formula & space group & case & method & remark & result \\
\hline
Tl dissolved in Al at 550 K & - & - & ML-r²SCAN & - & free energy of segregation to grain boundaries -0.76 eV \\
tetragonal LiCu$_{14}$SnRh & P4$_2$/mnm, No. 136 & - & ML-r²SCAN & - & plasma frequency 5.00 eV \\
cubic Hg$_4$Sb$_2$Te & Fd$\bar{3}$m, No. 227 & (100) facet & ML-r2SCAN+rVV10 & - & surface energy 0.33 J/m² \\
amorphous La0.9Sr0.1O1.45 on 4H-SiC & - & - & ML-r2SCAN with hybrid band edges & a learned potential made the glass; this method failed a lab check & electron barrier -0.06 eV \\
orthorhombic CsKAgNbS$_4$ & Fdd2, No. 43 & (010) facet & ML-r²SCAN & - & ionization potential 5.07 eV \\
LaOBr(001)–Ir(111) interface & - & - & ML-r2SCAN+rVV10 with HSE06 band edges & - & electron barrier 2.14 eV \\
Ba9Bi3N2 & P-3m1 & (10-10) surface & ML-r2SCAN+rVV10 & - & surface energy 0.45 J/m² \\
cubic Fe$_2$Pt$_5$Ga & Im$\bar{3}$m, No. 229 & (211) facet & ML-r²SCAN & - & work function 4.89 eV \\